Machine-learning estimates, not calculations

baddeleyite-type HfO2, Lu-on-Hf substitution in the first coordination shell of the O interstitial by ML-predicted HSE06 => binding energy (positive if they attract) (between neutral defects) 1.04 eV
SiC (space group P63mc), Mn on interstitial sites, q = +1, 4H by ML-predicted r2SCAN => diffusion barrier 3.37 eV